Estimates, from a fitted model

Q: What is the ML-estimated band gap of Eu3SbSe4Cl?
A: 1.2 eV.